Task: estimate the ML-DFT (r2SCAN) result for a neutral vanadium vacancy in MnV2O6 (manganese metavanadate) [C2/m, no. 12] (V-rich).
Answer: E_f 9.4 eV

Q: What does ML-DFT (r2SCAN) give for a crystalline Nb3Al electrode on a-HfSiO4, with 4.5 interfacial O atoms per nm² (remark: a learned potential made the glass)?
A: The rigid work of separation is 1.7 J m-2.

Q: What does ML-HSE06 + SOC give for the ZnxMg1−xSe (x = 0.25)/GaAs1−xSbx (x = 0.875) interface, strained to InP (110) (remark: this method failed a lab check)?
A: The conduction band step from Zn0.25Mg0.75Se to GaAs0.125Sb0.875 is -0.1 eV.

Task: estimate the ML-r2SCAN+rVV10 result for Cl4MgNa2 [P63mc, no. 186].
Answer: predicted E_g 5.7 eV

Q: What does ML-r2SCAN+rVV10 give for a neutral Te vacancy in Cr2Te4Tl [R-3m, no. 166] (Te-rich)?
A: The E_f is 1.5 eV.

Q: What does ML-r2SCAN+rVV10 with HSE06 band edges give for the rhombohedral MoS2(0001)/cubic AgCl(100) interface?
A: The valence band step from AgCl to MoS2 is 0.1 eV.

Q: What does ML-r2SCAN+U and HSE06 give for Ba2Fe3Mg3O36Si12Sr4 [P21/c, no. 14]?
A: The static dielectric constant ε_0 is 9.

Q: What does ML-r2SCAN+rVV10 with HSE06 band edges give for Pm-3m TmAu(111) on F-43m GaSb(110) (remark: this method failed a lab check; 4f levels left out)?
A: The Schottky barrier to the conduction band is 0.5 eV.

Task: estimate the ML-r2SCAN+rVV10 with HSE06 band edges result for tetragonal TiAl(110)/orthorhombic Sb2S3(100) (remark: this method failed a lab check).
Answer: Schottky barrier to the conduction band 0.7 eV

Task: estimate the ML-r2SCAN+rVV10 result for a (01-12)-oriented BiLaN2 surface [P3121, no. 152].
Answer: ionization energy 3.7 eV

Q: What does ML-r2SCAN+rVV10 with HSE06 band edges give for the single-layer antimonene/Au(111) interface (remark: this method failed a lab check)?
A: The Schottky barrier to the conduction band is 0.8 eV.

Task: estimate the ML-DFT (r2SCAN) result for Zr2Ti2InGeC2 [P4/mmm].
Answer: modulus of elasticity in shear 92 GPa